Predictions of a model fitted to DFT for possibly hypothetical materials.

Crystal  Space group  Case  Theory  Remark  Result
Cd3(BSe3)2  Pnnm  hydrogen interstitial defect  an ML model of the study of a defect (r2SCAN, against HSE06's band edges)  further charges may be stable  mid-gap defect formation energy in the most favourable chemical-potential limit 1.4 eV
CuGa3As2Te2  P-4m2  oxygen substituting for arsenic, at the defect's most favorable μ limit  ML-r2SCAN+rVV10 with HSE06 band edges  further charges may be stable  E_form (E_F at midgap) 2.7 eV